Machine-learning estimates, not calculations

{"compound": "Os(0001)/shcherbinaite-type V2O5(001) interface", "method": "estimated r2SCAN+rVV10", "remark": "this method failed a lab check: a work of adhesion's change between two substrates", "reversible work per unit area to separate the interface into two free surfaces [J/m2]": 1.09}
{"compound": "α-W(110)/tetragonal SrCu2O2(100) stack", "method": "estimated r2SCAN+rVV10", "remark": "this method failed a lab check: work of separation", "work per unit area to separate the interface into two free surfaces [J/m2]": 2.12}
{"compound": "cubic ZrB12(110)/C-type Dy2O3(110) stack", "method": "estimated r2SCAN+rVV10", "remark": "this method failed a lab check: work of separation", "work per unit area to separate the interface into two free surfaces [J/m2]": 2.74}
{"compound": "Pnnm OsP2(101) on Fm-3m LaN(100)", "method": "estimated r2SCAN+rVV10", "work per unit area to separate the interface into two free surfaces [J/m2]": 1.73}
{"compound": "cubic TiNiSn(100)/hexagonal CuAlO2(10-10) stack", "method": "estimated r2SCAN+rVV10", "work per unit area to separate the interface into two free surfaces [J/m2]": 1}
{"compound": "tetragonal Ir3Si(001)/rhombohedral Bi2GeTe4(0001) stack", "method": "estimated r2SCAN+rVV10", "remark": "this method failed a lab check: work of separation", "work per unit area to separate the interface into two free surfaces [J/m2]": 1.7}
{"compound": "P63/mmc Ru(0001) on Fm-3m LaH2(111)", "method": "estimated r2SCAN+rVV10", "work per unit area to separate the interface into two free surfaces [J/m2]": 2.86}
{"compound": "CoAl(110) on Zr-ended ZrB2(0001) (aluminium diboride structure)", "method": "estimated r2SCAN+rVV10", "remark": "this method has passed no lab check, and failed one on pairs that react", "reversible work per unit area to separate the interface into two free surfaces [J/m2]": 4.47}